{"compound": "HgGa2Se3", "space_group": "#11", "method": "ML-r2SCANh", "total (electronic + ionic) dielectric constant": 10}
{"compound": "TlBO3", "space_group": "#14", "method": "ML-DFT-r2SCAN", "total (electronic + ionic) dielectric constant": 14}
{"compound": "CdTePbS", "space_group": "#120", "method": "ML-r2SCAN and r2SCAN+rVV10", "total (electronic + ionic) dielectric constant": 47}
{"compound": "Hg5In2S8", "space_group": "C2", "method": "ML-DFT-r2SCAN", "total (electronic + ionic) dielectric constant": 18}
{"compound": "Zn2InTaN4", "space_group": "#31", "method": "ML-DFT-r2SCAN", "total (electronic + ionic) dielectric constant": 12}
{"compound": "Mg2CdTe3", "space_group": "Cc", "method": "ML-HSEsol", "total (electronic + ionic) dielectric constant": 8}
{"compound": "CsKMnCl4", "space_group": "#4", "method": "ML-r2SCAN+U+rVV10 and HSE06", "total (electronic + ionic) dielectric constant": 6.4}
{"compound": "ZnNbO2N", "space_group": "#164", "method": "ML-r2SCANh", "total (electronic + ionic) dielectric constant": 42}
{"compound": "Rb2SrCr2Te2O12", "space_group": "#148", "method": "ML-r2SCANh", "total (electronic + ionic) dielectric constant": 10}
{"compound": "GdCdTiSbO7", "space_group": "Imma", "method": "ML-DFT-r2SCAN", "total (electronic + ionic) dielectric constant": 42}
{"compound": "BaGe2O4", "space_group": "R-3", "method": "ML-r2SCAN and HSE06", "total (electronic + ionic) dielectric constant": 10}
{"compound": "SrWO4", "space_group": "#13", "method": "ML-r2SCAN+U", "total (electronic + ionic) dielectric constant": 11}